compound; symmetry; method; result
Fr3 H8 Tc1; I-42m, #121; ML-r2SCAN; density-of-states mass md* for holes 12 m₀
Ag5 K4 P2 S9 Ta1 Te3; P-1, #2; ML-r²SCAN+rVV10 and r²SCAN; electron Fröhlich coupling constant 2.4